{"formula": "amorphous SiO2/HfO2 with an oxide layer of 50% Mg and 50% Pa", "xc": "ML-r2SCAN", "remark": "a learned potential made the glass; this method failed a lab check; the HfO2 is largely crystalline", "threshold shift [V]": -0.19}